Au(110) [Fm-3m] on Ru4Si3(001) [Pnma] by ML-r²SCAN+rVV10 (remark: this method failed a lab check) -> interfacial work of separation 2.94 J/m2
La3Rh on an a-Al2O3 substrate by ML-r2SCAN (remark: a learned potential made the glass; this method failed a lab check) -> WF_eff 3.37 eV
IrSb2O5 [C2/c, No. 15] by ML-r2SCAN -> αV/3 at 300 K 7.6 10⁻⁶/K
IrBi9Ga15LuO40 [P2, No. 3] by ML-DD-r²SCANH with spin-orbit coupling -> predicted band-gap energy 2.47 eV
MgCaGe2O6 [C2/c, No. 15], N_O defect by ML-r²SCAN with HSE06 band edges (remark: further charges may be stable) -> (0/-) charge transition level above the VBM 2.00 eV
InNaP2Se6 [P-31c, No. 163], N_Se defect by ML-HSE06 (remark: further charges may be stable) -> (0/-) charge transition level above the VBM 0.69 eV
ZrBaO3(11-20) [P63/mmc, No. 194] by ML-r2SCAN -> surface energy γ 1.15 J/m2
GaFeO3 [R32], at 300 K by ML-r2SCAN -> monoisotopic lattice thermal conductivity 9.8 W m⁻¹ K⁻¹
bilayer FeCoTe4 by ML-r²SCAN+rVV10 (remark: this method failed a lab check) -> work of adhesion 0.566 J/m2
ordered Mg0.5Hg0.5As2 [F222, No. 22], Mg_i defect by ML-HSE06 (remark: further charges may be stable) -> (+/0) charge transition level above the VBM 0.99 eV
ThMgO3 [Pnma, No. 62], temp. 300 K by ML-r2SCAN -> monoisotopic lattice thermal conductivity 4.3 W m⁻¹ K⁻¹
WSi2(001) [I4/mmm] on ThSe(100) [Fm-3m] by ML-r²SCAN+rVV10 (remark: this method failed a lab check) -> interfacial work of separation 2.30 J/m2
Li5PtO6 [C2/m] by ML-r2SCAN -> predicted band-gap energy 0.00 eV
junction between Cd0.8125Mg0.1875S0.0625Te0.9375 and CdTe on a (001) CdTe substrate by ML-HSE06 with spin–orbit coupling (remark: this method failed a lab check) -> band offset CBM(CdTe) − CBM(Cd0.8125Mg0.1875S0.0625Te0.9375) -0.08 eV
V64Si31C32Sb [P-6m2] by ML-r2SCAN -> ħω_p 2.15 eV
MnCa5P4 [Cm, No. 8], O_P defect by ML-r²SCAN with HSE06 band edges (remark: further charges may be stable) -> (0/-) charge transition level above the VBM 1.56 eV
SnTm2S5(010) [Imm2, No. 44] by ML-r2SCAN (remark: 4f levels left out) -> VBM depth below vacuum 6.89 eV
Rh2Th3 [P4/mbm, No. 127] by ML-r2SCAN -> predicted band-gap energy 0.00 eV
Tl2Hf3C2 [C2/m, No. 12] by ML-r2SCAN -> elastic shear modulus 69 GPa
WScCsO3F4 [P1, No. 1] by ML-r²SCAN+rVV10 -> predicted band-gap energy 4.05 eV
Ga3CuRu2 [P-3m1, No. 164] by ML-r2SCAN -> formation enthalpy -0.29 eV per atom
VPuF4 [Fm-3m, No. 225] by ML-r2SCAN -> elastic shear modulus 33.5 GPa
amorphous Al74Hf15Y11 oxide by ML-r²SCAN+rVV10 (remark: a learned potential made the glass) -> formation energy per atom -3.39 eV per atom
Nb3Ni [Cmcm], (001) surface by ML-r2SCAN -> meta-GGA (r2SCAN) adsorption energy for *N -2.72 eV
ErCu4As2 [P42/mnm] by ML-r2SCAN -> bulk modulus K 124 GPa
glassy As13Ge15Se72 by ML-r²SCAN+D3 (remark: a learned potential made the glass) -> formation energy per atom -0.08 eV per atom
ordered CaGa0.5Al1.5 [R-3m, No. 166] by ML-r2SCAN -> elastic shear modulus 46.1 GPa
glassy Si0.87Sc0.13O1.935 by ML-r2SCAN (remark: a learned potential made the glass) -> predicted bandgap energy with band tails included 4.69 eV
Cu3C [Pmmn, No. 59], Cu vacancy (V_Cu) diffusion, path: the easiest by ML-r²SCAN on a learned potential's paths -> diffusion barrier 0.57 eV
BeSnP2 [I-42d], S on P's site, in the growth that favours it most by ML-r²SCAN with HSE06 band edges (remark: further charges may be stable) -> midgap formation energy 1.40 eV
Ni8Sc2Si [P4/mmm], (102) surface by ML-r2SCAN -> electron work function 4.14 eV
Ca3Sn2 [P43212], In on Sn's site by ML-HSE06 (remark: further charges may be stable) -> (+/0) charge transition level above the VBM 0.08 eV